Surrogate-model predictions

Calculations on a Li dopant on a Hf site next to a La dopant on a Hf site in HfO2 (space group Pca21, no. 29) with ML-HSE06 yield a binding energy (positive if they attract) (between neutral defects) of 1.41 eV.